These calculated values have been blurred a little, so none is exact.

Result for the O-O pair (O_N–O_N) in beta-silicon nitride (P63/m, no. 176), approximate r²SCAN level, metastable (2+/+) thermodynamic transition level above the valence band edge: about 3.0 eV.
As for a Te vacancy (V_Te) in zinc telluride (ZnTe) (F-43m, no. 216) (remark: v_Te can rearrange into a lower defect), the metastable (+/0) thermodynamic transition level above the valence band edge with approximate HSE06 comes out at about 0.62 eV.
For the vacancy-vacancy pair (V_Te–V_Te) in zinc telluride (ZnTe) (F-43m, no. 216) (remark: v_Te–v_Te can rearrange into a lower defect), we find the approximate HSE06 metastable (2+/+) thermodynamic transition level above the valence band edge to be about 1.58 eV.
For the N-Zr pair (N_O–Zr_La) in hexagonal lanthanum oxide (P-3m1, no. 164) (remark: the host may rearrange around N_O–Zr_La(+5); N_O–Zr_La(+5) may not be converged), the metastable (5+/4+) thermodynamic transition level above the valence band edge expected from approximate PBE0 is about 2.0 eV.
